Estimated by a model fitted to DFT

Within ML-predicted HSE, Ge on C's site next to Ti on Si's site in 4H-SiC [P63mc] is found to have a binding energy Eb (> 0 is attractive) for neutral defects of 0.27 eV.

The (P_Hf–Ba_Hf) defect complex in monoclinic hafnium dioxide was studied in ML-HSE (remark: shallow levels aren't counted), where its (2+/+) level relative to the valence band maximum equals 0.5 eV.